Machine-learning estimates, not calculations

P63/mmc V2AlC(10-10) on P63/mmc InGaO3(0001) | ML-predicted r2SCAN+rVV10 (remark: this method failed a lab check: work of separation) | work per unit area to separate the interface into two free surfaces: 1.7 J/m2